Properties predicted by machine learning for known or invented materials.

Compound & Functional & Remark & Interlayer separation energy [J/m2] \\
\hline
bilayer YOBr & ML-r2SCAN+rVV10 & this method failed a lab check & 0.242 \\